At the ML-r2SCAN+rVV10 level, Pmn21 AgCu2PS4(010) on Cmc21 Rb2S3(110) (remark: this method failed a lab check) shows a work of interfacial separation of 0.36 J/m^2. At the ML-DFT-r2SCAN level, Pd2Sr5 in C2/c shows an enthalpy of formation of -0.39 eV atom⁻¹. At the ML-r2SCAN with HSE06 band edges level, the Zr2Si/ZnS (110) interface (remark: this method failed a lab check) shows an Ec − EF at the interface of 1.03 eV. At the ML-r2SCAN+rVV10 level, the Y2O3 (110) (bixbyite type)–Tl (0001) interface (remark: this method failed a lab check) shows a work of separation (WoS) of 0.67 J/m^2. According to ML-DFT-r2SCAN, Ir4Mg7Y2Zr in I4/mmm has a ħω_p of 3.13 eV. According to ML-DFT-r2SCAN, Au3HfPt3Ta2 in I4mm has a bulk modulus of 216 GPa. According to ML-DFT-r2SCAN, a dilute Ti dopant in Ga in Im-3m has a solution energy referenced to the solute's elemental chemical potential of -1.10 eV. According to ML-DFT-HSE06, Ir4RaSe7 in Pmn21 has an estimated band-gap energy of 1.21 eV.